Compound  Space group  System  Method  Remark  Result
V(110) coating on In2O3(110) (bixbyite type)  -  -  ML-r2SCAN+rVV10 with HSE06 band edges  -  barrier height Φ_Bn -0.62 eV
Ba6Au3Sn  P21/m  neutral Sn vacancy, Sn-rich  ML-DFT-r2SCAN  -  ΔE_f 1.82 eV
amorphous Sb30S70  -  -  an ML model of a learned potential  -  density ρ 3.67 g/cm³
Ga3As  P4_2/n  -  ML-DFT-HSE06  -  estimated bandgap energy 0.04 eV
IrMo/amorphous ZrO2 gate stack, interfacial oxygen 4.5 nm⁻²  -  -  ML-DFT-r2SCAN  a learned potential made the glass  W_sep (unrelaxed) 3.24 J/m²
H2Se4O9  Pbcn  -  ML-PBE0  -  static ε_r 8.1
LiZr2BBi4  P4/mmm  -  ML-DFT-r2SCAN  -  formation enthalpy -0.27 eV per atom
amorphous SiO2/HfO2 with a mixed-oxide dipole layer (75% V, 25% Tl)  -  -  ML-DFT-r2SCAN  a learned potential made the glass; this method failed a lab check; the HfO2 is largely crystalline  V_t shift -0.515 V